crystal & space group & case & method & remark & result \\
\hline
monoclinic La$_2$(SeO$_4$)$_3$ (lanthanum(III) selenate) & C2/c, No. 15 & - & ML-hybrid DFT (HSE06) & - & estimated band gap 6.09 eV \\
rhombohedral InOs$_3$Y$_2$ & R$\bar{3}$m, No. 166 & - & ML-DFT (r2SCAN) & - & formation energy -0.21 eV/atom \\
monoclinic CrScLa$_2$S$_6$ & P2$_1$/c, No. 14 & - & ML-DFT (r2SCAN) & - & electronic permittivity by r2SCAN 8.1 \\
amorphous Ta91P9 & - & - & ML-DFT (r2SCAN) & a learned potential made the glass & density 15.48 g/cm³ \\
cubic Y$_2$Hf$_2$O$_7$ (yttrium hafnate) & Fd$\bar{3}$m, No. 227 & antisite Hf on the Y sublattice (HfY), in the growth that favours it most & ML-r2SCAN with HSE06 band edges & further charges may be stable & formation energy with Fermi level in mid gap -0.81 eV \\
orthorhombic Al$_3$AgO$_5$ & Pna2$_1$, No. 33 & - & ML-DFT (r2SCAN) & - & mean electron effective mass 0.48 m_e \\
largely disordered W$_3$Al in contact with a-Al$_2$O$_3$, interfacial oxygen 7 nm⁻² & - & - & ML-DFT (r2SCAN) & a learned potential made the glass; this method failed a lab check & effective work function 4.50 eV \\
KAc4S5 & I4/m & - & ML-r2SCAN+U & - & estimated band gap 0.00 eV \\
orthorhombic Na$_3$AsS$_3$ (trisodium trithioarsenite) & Pmn2$_1$, No. 31 & - & ML-DFT (r2SCAN) & - & formation energy -0.99 eV/atom \\
orthorhombic NiGe$_7$V$_8$O$_{32}$ & Fmm2, No. 42 & - & ML-r2SCAN+U & without LO-TO splitting & highest zone-center phonon frequency 857 cm-1 \\
amorphous Al60Si40 oxynitride with 65% N & - & - & ML-r2SCAN+rVV10 & a learned potential made the glass & Young's modulus 207 GPa \\
amorphous Si63P37 oxide & - & - & ML-r2SCAN+rVV10 & a learned potential made the glass & density 2.35 g/cm³ \\
tetragonal Sn$_3$AuSr & I4mm, No. 107 & - & ML-DFT (r2SCAN) & - & plasma frequency 4.89 eV \\
trigonal As$_2$Te & P$\bar{3}$m1, No. 164 & (As_Te + Te_As) defect complex, charge: 0 & ML-r2SCAN+rVV10 & - & energy to exchange two nearby atoms 0.27 eV \\
ZnS$_{0.3125}$Te$_{0.6875}$/Hg$_{0.5625}$Zn$_{0.4375}$S$_{0.8125}$Te$_{0.1875}$ heterojunction, (001) orientation, at the in-plane lattice constant of GaAs & - & - & ML-HSE06+SOC & this method failed a lab check & hole barrier from the first layer into the second 0.53 eV \\
Sr3Sc3As5 & P-1 & - & ML-DFT (r2SCAN) & - & shear modulus 26.3 GPa \\